Pnma Nb2C(100) on I41/a SrWO4(001)
functional: ML-r²SCAN+rVV10 with HSE06 band edges
remark: this method failed a lab check
electron Schottky barrier: 0.96 eV